crystal; symmetry; case; functional; remark; result
trigonal K2MnTeO6; No. 163; -; ML-r2SCAN+U; -; mh* 13 m₀
orthorhombic Eu2TeO4; No. 61; -; ML-r2SCAN+U; -; formation energy per atom -2.5 eV per atom
orthorhombic InSbS3(001)/orthorhombic Sr3Sn2O7(100) heterostructure; -; -; ML-r2SCAN+rVV10 with HSE06 band edges; -; valence band lineup (InSbS3 measured from Sr3Sn2O7) 0.1 eV
TiSi2(111) (C49 type)–Re(0001) interface; -; -; ML-r2SCAN+rVV10; this method failed a lab check; separation work 4.1 J m⁻²
CdTe/Zn0.1875Cd0.4375Mg0.375Te grown on GaSb(110); -; -; ML-HSE06+SOC; this method failed a lab check; valence band lineup (CdTe measured from Zn0.1875Cd0.4375Mg0.375Te) 0.3 eV
La2Ti2O7; Fd-3m; (110) surface, from the bulk band edges; ML-r2SCAN meta-GGA; -; ionization energy 5.7 eV
HfTaCo2; Cmcm; (131) surface; ML-r2SCAN meta-GGA; -; E_vac − EF 4.2 eV
monoclinic Mn7Si2C9; No. 5; (100) surface plane; ML-r2SCAN meta-GGA; -; surface energy γ 1.9 J m⁻²
monoclinic In31NbTe16Se32; No. 8; -; ML-r2SCAN+rVV10; -; formation energy per atom -0.5 eV per atom
tetragonal NdVO4; No. 141; substitutional C on the O site; ML-r2SCAN with HSE06 band edges; "further charges may be stable; 4f levels left out"; (0/-) charge transition level above the VBM 3.3 eV
Ni3Sb/InGaP2(001) contact; -; -; ML-r2SCAN with HSE06 band edges; this method failed a lab check; barrier height ΦBn 0.9 eV
monoclinic SrCu(PuO3)2; No. 15; calculated at 300 K; ML-r2SCAN meta-GGA; -; isotopically pure κph 4 W/(m·K)
monoclinic BaSnS2; No. 15; S monovacancy; ML-r2SCAN with HSE06 band edges; further charges may be stable; (+/0) charge transition level above the VBM 0.9 eV
bilayer Bi3SI7; -; -; ML-r2SCAN+rVV10; this method failed a lab check; work of adhesion (Wad) 0.21 J m⁻²
orthorhombic Na2Pt3B3; No. 71; -; ML-r2SCAN meta-GGA; -; formation energy per atom -0.3 eV per atom
Sr0.5Pb0.5HfO3/KTaO3 on SrZrO3(001); -; -; an ML model of a dielectric-dependent hybrid+SOC; this method failed a lab check; valence band lineup (Sr0.5Pb0.5HfO3 measured from KTaO3) 0.7 eV
trigonal Be2Si; No. 164; (10-10) surface plane; ML-r2SCAN meta-GGA; -; surface energy γ 0.8 J m⁻²
trigonal Gd2O2S; No. 164; -; ML-r2SCAN meta-GGA; without LO-TO splitting; maximum zone-center phonon frequency (no LO-TO splitting) 447 cm^-1
thortveitite-structured Sc2Si2O7(111)–Na(110) interface; -; -; ML-r2SCAN+rVV10 with HSE06 band edges; -; barrier height ΦBn 1.1 eV
monoclinic Tb2OSeF2; No. 15; (11-1) surface plane; ML-r2SCAN meta-GGA; 4f levels left out; ionization energy 5.6 eV
amorphous Te60S27La13; -; -; ML-r2SCAN+rVV10; a learned potential made the glass; formation energy per atom -0.3 eV per atom
HgCdTe (Hg content 68.75%)/In0.25Al0.75As0.25Sb0.75 grown on InAs(001); -; -; ML-HSE06+SOC; this method failed a lab check; valence band lineup (Hg0.6875Cd0.3125Te measured from In0.25Al0.75As0.25Sb0.75) 0.3 eV
orthorhombic BaMgF4; No. 36; -; ML-PBEsol+U; without LO-TO splitting; maximum zone-center phonon frequency (no LO-TO splitting) 511 cm^-1
orthorhombic Ni3CoSe8; No. 51; (011) surface plane; an ML model of the study of adsorption in HSE06 (starting from r2SCAN's structures); -; O adsorption energy (HSE06) 2.0 eV